These calculated values have been blurred a little, so none is exact.

Estimated ΔE$_{m}$ for 3D migration for diffusion of interstitial Zr in corundum aluminum(III) oxide (net charge +4) (remark: 2 of the search's elastic bands or relaxations gave no result, which could hide a lower path) (approximate HSE06): 4.1 eV.
The approximate HSE06 prediction for the migration barrier along [1 0 0] of diffusion of interstitial Mo in polar orthorhombic hafnium(IV) oxide (doubly positive) (remark: If the spin changes on the way, to 2 unpaired electrons, the barrier in r2SCAN could be as low as 2.79 eV; If the spin changes on the way, to 2 unpaired electrons, the barrier in HSE06 could be as low as 2.98 eV) is about 3.38 eV.
Within the approximate r²SCAN approximation, the migration barrier along [0 1 0] for diffusion of interstitial Fe in β-gallium sesquioxide (doubly positive, unpaired electrons: 4) takes the value 0.2 eV.
If you need the migration barrier along [0 0 1] for diffusion of interstitial Hf in β-trisilicon tetranitride (doubly positive, unpaired electrons: 2), approximate HSE06 gives about 0.51 eV.
The approximate HSE06 ΔE$_{m}$ for 3D migration for diffusion of interstitial N in gallium(III) antimonide (GaSb) (net charge 0, unpaired electrons: 1) (remark: The search reached its limit of time before it had tried every likely hop, so a lower path is likelier than usual; The final single points moved r2SCAN's barrier by +0.23 eV, so it depends on the k-points, or on which electronic state a run finds) is 0.69 eV.
In the case of P migration by the vacancy mechanism in GaAs (F-43m, zinc-blende, on As's site, paired with a vacancy of As, charge -1), the ΔE$_{m}$ for 3D migration from approximate r²SCAN is 2.85 eV.
Note that the approximate HSE06 ΔE$_{m}$ for 3D migration for diffusion of interstitial Zr in zinc-blende ZnS (doubly positive) is 0.93 eV.
For the ΔE$_{m}$ for 3D migration for Co migration by the vacancy mechanism in TaC (Fm-3m, rock-salt, on Ta's site, paired with a vacancy of Ta) (remark: The search reached its limit of time before it had tried every likely hop, so a lower path is likelier than usual; The lowest form has the vacancy as far from the guest as the definition allows, so they may repel, and be kept together only by the definition), the approximate r²SCAN value is 3.88 eV.
Approximate HSE06 puts the ΔE$_{m}$ for 3D migration for diffusion of interstitial He in bixbyite scandium sesquioxide (net charge 0) at 1.1 eV.
The approximate HSE06 number for the ΔE$_{m}$ for 3D migration of diffusion of interstitial Mn in zinc-blende boron monoarsenide (net charge 0, unpaired electrons: 3) is about 1.9 eV.
We report the approximate r²SCAN ΔE$_{m}$ for 3D migration for diffusion of interstitial Br in zinc-blende boron nitride (singly positive) as 6.05 eV.
When Sn migration by the interstitial mechanism in ZrO2 (P21/c, monoclinic, charge 0) is treated with approximate r²SCAN, the migration barrier along [1 0 1] is 2.19 eV.
The ΔE$_{m}$ for 3D migration that approximate r²SCAN assigns to diffusion of interstitial Ge in bixbyite diindium trioxide (doubly positive) is about 0.37 eV.
The approximate r²SCAN prediction for the migration barrier along [0 1 0] of diffusion of interstitial Sn in ordered crystalline indium gallium zinc oxide (doubly positive) (remark: r2SCAN's barrier changed by -0.48 eV from the smaller supercell to the larger, so it may not be converged in the cell's size; In r2SCAN a form with the displaced host atom further from the guest, or the host further rearranged, lies up to 0.3 eV below the lowest compact form) is about 1.25 eV.
